Surrogate-model predictions

[ML-r²SCAN+rVV10] Ba(110) on LiCl(001) (rock salt structure) (remark: this method failed a lab check: a work of adhesion's change between two substrates): ideal work of separation (W_sep) = 0.37 J/m2
[ML-r²SCAN+rVV10] tetragonal Ba4Sb2O (101) grown on rhombohedral Al2O3 (01-12): separation work = 1.15 J/m2